Surrogate-model predictions

* PtSn(101̄0)/PrH₂(111) interface: ML-r2SCAN+rVV10 interfacial work of separation 1.45 J/m^2
* Os(0001) coating on litharge-type PbO(001): ML-r2SCAN+rVV10 (remark: this method failed a lab check: a work of adhesion's change between two substrates) interfacial work of separation 1.07 J/m^2
* Cu₃Al(001)/ScSi(001) interface: ML-r2SCAN+rVV10 interfacial work of separation 2.42 J/m^2
* I-42d CaGeN2(110) on F-43m AlP(110): ML-r2SCAN+rVV10 interfacial work of separation 1.61 J/m^2
* Gd₃BiO₃(201̄)/rhombohedral InSe(0001) interface: ML-r2SCAN+rVV10 interfacial work of separation 0.78 J/m^2
* ScN(100)/BeO(112̄0) interface: ML-r2SCAN+rVV10 interfacial work of separation 2.48 J/m^2
* Ag(111)/Mg₃Sb₂(0001) interface: ML-r2SCAN+rVV10 (remark: this method failed a lab check: work of separation) interfacial work of separation 1.23 J/m^2
* La(001) coating on Ga₂O₃(112̄0) (corundum type): ML-r2SCAN+rVV10 (remark: this method failed a lab check: a work of adhesion's change between two substrates) interfacial work of separation 3.05 J/m^2
* F-43m BeS(111)B on P63/mmc MoSe2(0001): ML-r2SCAN+rVV10 interfacial work of separation 0.46 J/m^2
* TiSi(001)/Ir₄Si₅(100) interface: ML-r2SCAN+rVV10 interfacial work of separation 2.93 J/m^2
* monoclinic HfO₂(101̄)/RbBr(100) interface: ML-r2SCAN+rVV10 interfacial work of separation 0.42 J/m^2
* CoAl(110) coating on Ga₂O₃(010) (β-gallia type): ML-r2SCAN+rVV10 (remark: this method failed a lab check: a work of adhesion's change between two substrates) interfacial work of separation 2.61 J/m^2
* As(0001)/Sb₂Te(0001) interface: ML-r2SCAN+rVV10 interfacial work of separation 0.32 J/m^2
* Zr₂Ni(110)/ZnSiN₂(100) interface: ML-r2SCAN+rVV10 (remark: this method failed a lab check: work of separation) interfacial work of separation 3.15 J/m^2
* Fd-3m SrPd2(111) on P4/nmm PaAs2(001): ML-r2SCAN+rVV10 interfacial work of separation 1.75 J/m^2
* Fd-3m SrPd2(100) on P41212 SiO2(001): ML-r2SCAN+rVV10 (remark: this method failed a lab check: work of separation) interfacial work of separation 2.15 J/m^2